| Compound | Space group | Case | Method | Remark | Result |
|---|---|---|---|---|---|
| a-Hf$_{0.43}$Zn$_{0.32}$Ta$_{0.25}$O$_{x}$ | - | - | ML-r2SCAN+rVV10 | a learned potential made the glass | volumetric mass density 8.22 g/cm³ |
| Y3Ga11Ni7Ge | Im-3m | (110) surface | ML-RPBE | - | H adsorption energy (RPBE) -0.39 eV |